Surrogate-model predictions

formula; functional; remark; work of separation W_sep [J/m²]
SnSe(100) [Pnma] on rhombohedral RbErS2(0001); ML-r2SCAN+rVV10; -; 0.24
tetragonal TiAl(001) on cubic BaO(100); ML-r2SCAN+rVV10; this method failed a lab check: work of separation; 1.79
orthorhombic Ru5Si3(110) on orthorhombic Sr2Nb2O7(010); ML-r2SCAN+rVV10; this method failed a lab check: work of separation; 1.41
tetragonal ZrO2(101) on trigonal BaMg2P2(0001); ML-r2SCAN+rVV10; -; 1.19
pyrite-type PdSb2(100) on C15 NdPt2(111); ML-r2SCAN+rVV10; -; 2.29
cubic ZrB12(100) on orthorhombic Rh2O3(100); ML-r2SCAN+rVV10; this method failed a lab check: work of separation; 3.95
Fm-3m NbC(100) on P-6m2 GaSe(0001); ML-r2SCAN+rVV10; this method failed a lab check: work of separation; 0.59
Fd-3m ZrW2(110) on Fm-3m Cs2PbCl6(110); ML-r2SCAN+rVV10; this method failed a lab check: work of separation; 2.04
413 MAX phase AlTi4N3(0001) on tetragonal Hf2Si(211); ML-r2SCAN+rVV10; -; 4.29
F-43m GaSb(110) on R-3 Ba2BiSbO6(11-20); ML-r2SCAN+rVV10; -; 0.91
cubic AcH2(110) on rhombohedral LaAlO3(11-20); ML-r2SCAN+rVV10; this method failed a lab check: work of separation; 1.16
rhombohedral Ca2AsI(0001) on monoclinic As2S3(010); ML-r2SCAN+rVV10; -; 0.16
orthorhombic Pd3B(001) on monoclinic Bi2In4S9(001); ML-r2SCAN+rVV10; this method failed a lab check: work of separation; 1.38
V-terminated V3Si(111)–Ce(001) interface; ML-r2SCAN+rVV10; this method has passed no lab check, and failed one on pairs that react; 3.21
cubic SrTl(111) on orthorhombic YSi(010); ML-r2SCAN+rVV10; -; 1.35
cubic CsAu(110) on HfO2(001) [Pbca]; ML-r2SCAN+rVV10; -; 0.67